Estimates from a network trained on simulations for known or invented materials.

With ML-r2SCAN+rVV10 shifted to the HSE06 gap, we obtain for C22H36CoCl6O12 (P-1, no. 2) a predicted energy difference ΔE (absorption onset minus band gap) of 1.084 eV.